Learned estimates of DFT results for real and hypothetical materials.

Formula	Symmetry	Case	Method	Defect formation energy [eV]
K2CdCu2Ge2Te7	P-1	neutral Cu vacancy, Cu-rich	ML-r2SCAN+rVV10	0.46
Ca3Zn2Ga	P4/mmm	neutral Ga vacancy, Ga-rich	ML-DFT-r2SCAN	1.09
rhombohedral K6CdP2Te	R-3m	neutral missing tellurium atom (V_Te), Te-rich conditions	ML-r2SCAN+rVV10	3.87
Cu4Te3S	I-42m	neutral S vacancy, S-rich	ML-r2SCAN+rVV10	1.56